Within ML-r²SCAN, Cr2Fe2CoNiGe2 (space group Imm2) is found to have a mean imaginary dielectric constant ε₂ due to interband transitions at wavelengths of 800 to 2500 nm of 29.7. Within ML-r²SCAN, SnMg₂Sb (space group P6₃/mmc) is found to have a mean imaginary dielectric constant ε₂ due to interband transitions at wavelengths of 800 to 2500 nm of 8.4. Within ML-r²SCAN, B₁₂PdRh₂W₉ (space group P6₃mc) is found to have a mean imaginary dielectric constant ε₂ due to interband transitions at wavelengths of 800 to 2500 nm of 54.7. Ru₄Ni₅Ga₆Zn₅Y₅ (space group P4/nmm) was studied in ML-r²SCAN, where its mean imaginary dielectric constant ε₂ due to interband transitions at wavelengths of 800 to 2500 nm equals 41.8. Within ML-r²SCAN, PdPtSi (space group P4/nmm) is found to have a mean imaginary dielectric constant ε₂ due to interband transitions at wavelengths of 800 to 2500 nm of 21.1. Within ML-r2SCAN+rVV10, Ba5Y3Se8 (space group R-3m) is found to have a mean imaginary dielectric constant ε₂ due to interband transitions at wavelengths of 800 to 2500 nm of 1.2. Within ML-r²SCAN, Mg3Cu2Zn (space group P4/mmm) is found to have a mean imaginary dielectric constant ε₂ due to interband transitions at wavelengths of 800 to 2500 nm of 39.9. Ca2ZnPd3Ge4 (space group P-4m2) was studied in ML-r²SCAN, where its mean imaginary dielectric constant ε₂ due to interband transitions at wavelengths of 800 to 2500 nm equals 31.8. Within ML-r²SCAN, CuRhSc (space group P4/nmm) is found to have a mean imaginary dielectric constant ε₂ due to interband transitions at wavelengths of 800 to 2500 nm of 25.2. Within ML-r²SCAN, BaPdAuSn2 (space group I-4m2) is found to have a mean imaginary dielectric constant ε₂ due to interband transitions at wavelengths of 800 to 2500 nm of 17.6. PdNi₂Te₆ (space group P4₂/mnm) was studied in ML-r2SCAN+rVV10, where its mean imaginary dielectric constant ε₂ due to interband transitions at wavelengths of 800 to 2500 nm equals 47.6. Within ML-r²SCAN, Au₈ScSb₄ (space group I4/m) is found to have a mean imaginary dielectric constant ε₂ due to interband transitions at wavelengths of 800 to 2500 nm of 55.5. Cu₉Fe₉V₂Te₃S₁₆ (space group Amm2) was studied in ML-r²SCAN, where its mean imaginary dielectric constant ε₂ due to interband transitions at wavelengths of 800 to 2500 nm equals 10.4. Ag₅Mg₆Se₃S₈ (space group I4mm) was studied in ML-r2SCAN+rVV10, where its mean imaginary dielectric constant ε₂ due to interband transitions at wavelengths of 800 to 2500 nm equals 8.2. Ca5Ni2In (space group I4/mcm) was studied in ML-r²SCAN, where its mean imaginary dielectric constant ε₂ due to interband transitions at wavelengths of 800 to 2500 nm equals 34.6. Ba2Pd2GaIr3 (space group Cm) was studied in ML-r²SCAN, where its mean imaginary dielectric constant ε₂ due to interband transitions at wavelengths of 800 to 2500 nm equals 28.7. InSr₂Ge₂ (space group P4/mbm) was studied in ML-r²SCAN, where its mean imaginary dielectric constant ε₂ due to interband transitions at wavelengths of 800 to 2500 nm equals 24.4. Ba4Hf2MgInPt2Au3 (space group P-4m2) was studied in ML-r²SCAN, where its mean imaginary dielectric constant ε₂ due to interband transitions at wavelengths of 800 to 2500 nm equals 25.6. MnHf₄ (space group I4/m) was studied in ML-r²SCAN, where its mean imaginary dielectric constant ε₂ due to interband transitions at wavelengths of 800 to 2500 nm equals 34.4. Within ML-r²SCAN, Ba₂HfSn₄B₃Pd₄ (space group P-4m2) is found to have a mean imaginary dielectric constant ε₂ due to interband transitions at wavelengths of 800 to 2500 nm of 25.9. La2Sn3Cu (space group Fmmm) was studied in ML-r²SCAN, where its mean imaginary dielectric constant ε₂ due to interband transitions at wavelengths of 800 to 2500 nm equals 29.5. Within ML-r²SCAN, In₂Ga (space group Pnnm) is found to have a mean imaginary dielectric constant ε₂ due to interband transitions at wavelengths of 800 to 2500 nm of 76.0. In₂NiSr (space group Cmcm) was studied in ML-r²SCAN, where its mean imaginary dielectric constant ε₂ due to interband transitions at wavelengths of 800 to 2500 nm equals 29.6. ScRh₄Y₂Ge₃ (space group P-4m2) was studied in ML-r²SCAN, where its mean imaginary dielectric constant ε₂ due to interband transitions at wavelengths of 800 to 2500 nm equals 29.4.